Wherever a method is named below, the value is a machine-learned estimate of what it would give, not a calculation or measurement. Some random noise has been added.

For reference, the estimated HSE06 binding energy (neutral pair relative to its separate neutral parts, positive if bound) for one Cd atom in place of a host Y atom and a vacancy on the Y sublattice in adjacent positions in the bixbyite Y2O3 lattice is -1.54 eV.
When a pair of adjacent defects in LaAlO3 comprising an extra vanadium atom between lattice sites and substitutional W on the La site is treated with estimated HSE06, the neutral-pair binding energy is 4.8 eV.
Using estimated HSE06, we find that the pair stabilization energy (energy saved by combining two neutral defects into a neutral complex) for an interstitial N atom and the Ag interstitial on neighbouring sites in wurtzite BeO is about 5.37 eV.
Within estimated HSE06, the pairwise binding energy for substitutional Ga on the Al site with the Pt interstitial as its nearest neighbour in Al2O3 (R-3c) (remark: all defects neutral) comes to about 1.7 eV.
According to estimated HSE06, the pair stabilization energy (energy saved by combining two neutral defects into a neutral complex) for a complex of a single Sb atom replacing As and a single As vacancy at nearest-neighbour separation in zinc-blende AlAs equals 0.6 eV.
Based on estimated HSE06, the binding energy (drop in energy from two distant neutral defects to one neutral pair) for the nearest-neighbour configuration of F occupying one O site and the F_O substitutional defect in bixbyite Y2O3 is estimated at 0.5 eV.
Here the pair stabilization energy (energy saved by combining two neutral defects into a neutral complex) for one F atom in an interstitial position adjacent to a single Sc interstitial in θ-Al2O3 is given by estimated HSE06 as 5.6 eV.
As for the 1NN complex of the Cl_i defect with a vacancy left by a missing Ti atom in SrTiO3 (I4/mcm), the pair dissociation energy (energy needed to split the neutral pair into isolated neutral defects) with estimated HSE06 comes out at about 4.1 eV.
